Machine-learning estimates, not calculations

rock salt-type NaF(110) with a Sr(001) overlayer; surrogate r2SCAN+rVV10 (remark: this method failed a lab check: a work of adhesion's change between two substrates); interfacial work of separation: 0.8 J/m2
Zr(0001)/IrGe4(10-10); surrogate r2SCAN+rVV10; interfacial work of separation: 3.6 J/m2
I41/amd ZrSiO4(110) on R-3m CsICl2(10-11); surrogate r2SCAN+rVV10; interfacial work of separation: 0.7 J/m2
RuAl(111)/Mg(0001); surrogate r2SCAN+rVV10; interfacial work of separation: 3.4 J/m2
P63/mcm Ta5N6(10-10) on Cmcm InPO4(011); surrogate r2SCAN+rVV10 (remark: this method failed a lab check: work of separation); interfacial work of separation: 2.7 J/m2
Cmcm NiB(010) on P-3m1 Ta2C(01-11); surrogate r2SCAN+rVV10; interfacial work of separation: 3.8 J/m2
Cu(100)/Pt(110); surrogate r2SCAN+rVV10; interfacial work of separation: 3.8 J/m2
ScPt3(110)/FeP2(001); surrogate r2SCAN+rVV10 (remark: this method failed a lab check: work of separation); interfacial work of separation: 3.5 J/m2
Be(0001)/cubic PbTiO3(100); surrogate r2SCAN+rVV10 (remark: this method failed a lab check: work of separation); interfacial work of separation: 1.3 J/m2
HfO2(110) (polar orthorhombic hafnia type) with a Sc(0001) overlayer; surrogate r2SCAN+rVV10 (remark: this method failed a lab check: a work of adhesion's change between two substrates); interfacial work of separation: 2.3 J/m2
PtSi(100)/SrSn(001); surrogate r2SCAN+rVV10; interfacial work of separation: 2 J/m2
HfSi(210)/tetragonal MoO2(100); surrogate r2SCAN+rVV10; interfacial work of separation: 1.9 J/m2
Ti(0001) on RuSi(110) (caesium chloride structure); surrogate r2SCAN+rVV10 (remark: this method has passed no lab check, and failed one on pairs that react); interfacial work of separation: 4.5 J/m2
Cu2ZnGeTe4(100)/CaSe(100); surrogate r2SCAN+rVV10; interfacial work of separation: 0.3 J/m2
Zr2Si(211)/YbSi2(11-20); surrogate r2SCAN+rVV10; interfacial work of separation: 2.4 J/m2
P63/mmc MnSb(10-11) on R-3m SrNiF6(11-20); surrogate r2SCAN+rVV10 (remark: this method failed a lab check: work of separation); interfacial work of separation: 2.5 J/m2
Sc2C(0001)/LuMg(110); surrogate r2SCAN+rVV10; interfacial work of separation: 2.2 J/m2
ZrW2(100)/GaSb(100); surrogate r2SCAN+rVV10 (remark: this method failed a lab check: work of separation); interfacial work of separation: 3.2 J/m2
P63mc InN(0001)B on I41/amd YVO4(100); surrogate r2SCAN+rVV10; interfacial work of separation: 1.4 J/m2
HfH2(112)/Ta2C(0001); surrogate r2SCAN+rVV10; interfacial work of separation: 2.9 J/m2
cuprite-type Cu2O(111) with a RuAl(110) overlayer; surrogate r2SCAN+rVV10 (remark: this method failed a lab check: a work of adhesion's change between two substrates); interfacial work of separation: 2.5 J/m2
PdCu3(100)/Mg4Nb2O9(0001); surrogate r2SCAN+rVV10 (remark: this method failed a lab check: work of separation); interfacial work of separation: 0.9 J/m2
I4/mmm SrGa4(112) on P4/nmm HfSiS(001); surrogate r2SCAN+rVV10; interfacial work of separation: 0.5 J/m2
Cmcm CaAg(001) on Pm-3m ThRh3(100); surrogate r2SCAN+rVV10; interfacial work of separation: 3.2 J/m2
tetragonal MoO2(100)/Rb2S(110); surrogate r2SCAN+rVV10 (remark: this method failed a lab check: work of separation); interfacial work of separation: 0.6 J/m2
anti-CdI2-type Nb2C(01−11) with a Pb(001) overlayer; surrogate r2SCAN+rVV10 (remark: this method has passed no lab check, and failed one on pairs that react); interfacial work of separation: 1.8 J/m2
Ti(0001)/As2Te3(100); surrogate r2SCAN+rVV10 (remark: this method failed a lab check: work of separation); interfacial work of separation: 3.3 J/m2
MnPt(110)/HfSi2(010); surrogate r2SCAN+rVV10; interfacial work of separation: 3.7 J/m2
PtSi(100)/NbAs(103); surrogate r2SCAN+rVV10; interfacial work of separation: 1.9 J/m2
R-3m Th3N4(0001) on I4/mmm Bi2O2Se(101); surrogate r2SCAN+rVV10; interfacial work of separation: 1 J/m2
Fm-3m NdSe(100) on Pm-3m SrTl(111); surrogate r2SCAN+rVV10; interfacial work of separation: 0.9 J/m2
P-3m1 TiSe2(0001) on P-3m1 Ta2C(0001); surrogate r2SCAN+rVV10; interfacial work of separation: 2.4 J/m2